Surrogate-model predictions

When the Pd(001)/NiSi(011) (MnP type) interface is calculated with ML-estimated r2SCAN+rVV10 (remark: this method has passed no lab check, and failed one on pairs that react), the work of separation W_sep is 4.28 J m-2.

We ran ML-estimated r2SCAN+rVV10 on Pm-3m VTc(110) on Fm-3m SnF3(110) (remark: this method failed a lab check: work of separation) and found that its work of separation W_sep is 2.13 J m-2.

When orthorhombic KCuO₂(010) on top of rhombohedral GaF₃(112̄0) is calculated with ML-estimated r2SCAN+rVV10, the work of separation W_sep is 0.43 J m-2.

We ran ML-estimated r2SCAN+rVV10 on Fm-3m SrCl2(110) on R-3c Al2O3(01-12) and found that its work of separation W_sep is 0.6 J m-2.